| Compound | Space group | Case | Method | Migration energy [eV] |
|---|---|---|---|---|
| bismuth trisulfide (Bi₂S₃) | C2/m, #12 | sulfur diffusing interstitially, path: the easiest | ML-r²SCAN+rVV10 on a learned potential's paths | 0.70 |
| Ca₉GeNi₉Sb₂ | Cmcm, #63 | calcium vacancy migration, path: the easiest | ML-r²SCAN on a learned potential's paths | 0.52 |
| Sr₃YMg₄ intermetallic | P4/mmm, #123 | magnesium diffusing interstitially, path: the easiest | ML-r²SCAN on a learned potential's paths | 0.28 |
| NiPdGe (nickel palladium germanide) | P4/nmm, #129 | nickel vacancy migration, path: the easiest | ML-r²SCAN on a learned potential's paths | 1.48 |
| GeNa₄O₃ | Cc, #9 | oxygen diffusing interstitially, ion charge: 2, path: the easiest | ML-r²SCAN on a learned potential's paths | 0.66 |
| Se2S | P63/mmc | S migration by the interstitial mechanism, path: the easiest | ML-r²SCAN on a learned potential's paths | 0.53 |
| Ba₂S₃ (barium sulfide) | C2/c, #15 | barium diffusing interstitially, ion charge: 2, path: the easiest | ML-r²SCAN+rVV10 on a learned potential's paths | 0.59 |
| SrZn₇Se₈ (strontium zinc selenide) | F4̄3m, #216 | zinc vacancy migration, ion charge: 2, path: the easiest | ML-HSE06 on a learned potential's paths | 0.94 |
| Y₂AlSi₂ (yttrium aluminum silicide) | Immm, #71 | silicon diffusing interstitially, path: the easiest | ML-r²SCAN on a learned potential's paths | 0.94 |
| MgAl2GeN4 | I-42m | N migration by the vacancy mechanism, charge: -3, path: the easiest | ML-r²SCAN on a learned potential's paths | 2.11 |
| GeHTi₃ | Pm3̄m, #221 | hydrogen diffusing interstitially, path: the easiest | ML-r²SCAN on a learned potential's paths | 0.66 |
| Ba₃Nd₂O₆ (barium neodymium oxide) | I4/mmm, #139 | oxygen vacancy migration, ion charge: -2, path: the easiest | ML-HSE06 on a learned potential's paths | 0.45 |
| Co₂₁In₂B₆ (cobalt indium boride) | Fm3̄m, #225 | cobalt vacancy migration, path: the easiest | ML-r²SCAN on a learned potential's paths | 1.50 |
| Cs₂MnHfS₄ (cesium manganese hafnium sulfide) | Fddd, #70 | cesium vacancy migration, ion charge: 1, path: the easiest | ML-HSE06 on a learned potential's paths | 0.47 |
| GaCrO3 | Immm | Cr migration by the vacancy mechanism, charge: 2, path: the easiest | ML-HSE06 on a learned potential's paths | 2.71 |
| AlSb | F-43m | Al migration by the vacancy mechanism, charge: 3, path: the easiest | ML-r²SCAN+rVV10 on a learned potential's paths | 1.63 |
| Mn₅N₆ (manganese nitride) | P6₃/mcm, #193 | nitrogen vacancy migration, path: the easiest | ML-r²SCAN on a learned potential's paths | 1.60 |
| Ca₂MnNbO₆ (calcium manganese niobium oxide) | P1̄, #2 | niobium vacancy migration, ion charge: 1, path: the easiest | ML-HSE06 on a learned potential's paths | 2.75 |
| BO₄ScSr | Pnma, #62 | strontium diffusing interstitially, ion charge: 2, path: the easiest | ML-r²SCAN on a learned potential's paths | 0.52 |
| AgFe₂S₃ (silver iron sulfide) | Cmce, #64 | iron diffusing interstitially, ion charge: 1, path: the easiest | ML-r²SCAN+rVV10 on a learned potential's paths | 0.73 |
| Cu₂HgPSe₃Si | Cm, #8 | copper vacancy migration, ion charge: 1, path: the easiest | ML-r²SCAN on a learned potential's paths | 0.73 |
| SrAl4SiRh2O14 | P21 | Sr migration by the interstitial mechanism, charge: 2, path: the easiest | ML-r²SCAN on a learned potential's paths | 1.51 |
| calcia (CaO) | Fm3̄m, #225 | calcium diffusing interstitially, ion charge: 2, path: the easiest | ML-r²SCAN on a learned potential's paths | 0.78 |
| zinc chloroborate (Zn₃B₇O₁₃Cl) | F4̄3c, #219 | chlorine diffusing interstitially, ion charge: 2, path: the easiest | ML-r²SCAN on a learned potential's paths | 0.61 |
| Ba₂CrNbS₆ (barium chromium niobium sulfide) | C2/m, #12 | barium diffusing interstitially, ion charge: 2, path: the easiest | ML-HSE06 on a learned potential's paths | 1.14 |
| palladium (Pd) | Fm3̄m, #225 | palladium diffusing interstitially, path: the easiest | ML-r²SCAN on a learned potential's paths | 0.30 |
| TaRh7 | P-6m2 | Rh migration by the vacancy mechanism, path: the easiest | ML-r²SCAN on a learned potential's paths | 1.61 |
| SrSnSe₃ (strontium tin selenide) | R3̄, #148 | strontium vacancy migration, ion charge: 2, path: the easiest | ML-r²SCAN on a learned potential's paths | 0.70 |
| Zr₂TiO₆ (zirconium titanium oxide) | P321, #150 | zirconium vacancy migration, ion charge: 2, path: the easiest | ML-HSE06 on a learned potential's paths | 2.44 |
| InV3O9 | P21/m | In migration by the interstitial mechanism, charge: 3, path: the easiest | ML-r²SCAN on a learned potential's paths | 1.35 |
| bismuth oxytelluride (Bi₂O₂Te) | I4/mmm, #139 | bismuth vacancy migration, ion charge: 3, path: the easiest | ML-HSE06 on a learned potential's paths | 2.23 |
| Cd₃Li₃P₃S₈Se₄ | Pc, #7 | lithium diffusing interstitially, ion charge: 2, path: the easiest | ML-HSE06 on a learned potential's paths | 0.39 |